README: all listed values are machine-learned estimates of what the stated method would give and should not be cited as calculations or measurements. Some random noise has been added.

ML-estimated r2SCAN puts the interface segregation energy (referenced to the dopant inside the semiconductor, negative if the best interface site attracts it) for an interstitial lithium atom at the plane of contact between LaZn$_4$ and silicon (001) (remark: an idealized interface) at about -0.2 eV.
We consider lithium (110) on TaN-terminated ε-Fe2N-structured ditantalum nitride ($\bar{1}$2$\bar{1}$1) with nitrogen at a coverage of 0.50 ML where the two meet (remark: this method has passed no lab check, and failed one on pairs that react), for which the ML-estimated r²SCAN+rVV10 work of separation after relaxation is about 1.88 J m-2.
The segregation energy (negative when the best interface site is more stable than a site inside the semiconductor) for nitrogen on a host lattice site at the silicon (001) face beneath a layer of Sc$_5$Sn$_3$ (remark: an idealized interface), according to ML-estimated r2SCAN, is -3.1 eV.
For the segregation energy (best interface site versus semiconductor bulk, negative values favour pile-up) of selenium on the Si sublattice located at the silicon (110)/LaGa$_2$ boundary (remark: an idealized interface), ML-estimated r2SCAN yields -2.48 eV.
Question: For the defect in silicon-I made by adding the vanadium interstitial to a complex of one vacancy and two Zn on adjoining lattice sites (remark: all defects neutral), what is the incremental interstitial binding energy in ML-estimated HSE06? Answer: 2.3 eV.
ML-estimated HSE06 | Be on Ge's site next to Sr on Si's site in zinc-blende SiGe (F-43m, an ordered alloy) | complex binding energy (neutral pair from neutral constituents, > 0 is attractive) | 1.78 eV
